Estimates from a network trained on simulations for known or invented materials

compound; space group; system; method; ionization energy [eV]
Sr2PbO3; P2_1/c, no. 14; (100) surface plane; ML-r²SCAN; 4.6